Estimates from a network trained on simulations

Task: estimate the ML-r²SCAN+rVV10 with HSE06 band edges result for a film of tetragonal ZrH2(101) on hexagonal AlN(11-20) (remark: this method failed a lab check).
Answer: electron barrier 2.47 eV